crystal	symmetry	system	functional	result
monoclinic ZnCd2MgS4	Pc	-	ML-HSE06	estimated band gap 3.00 eV
CsNi2Sn3Br6Cl5	P2/c	(010) surface	ML-r2SCAN+rVV10	surface energy 0.20 J/m²
tetragonal ZnBaF4	I41/a	(110) slab, from the bulk band edges	ML-HSE06	ionization potential 9.35 eV
Sn/H-terminated diamond(111) Schottky junction	-	-	ML-r2SCAN	interface energy -0.52 J/m²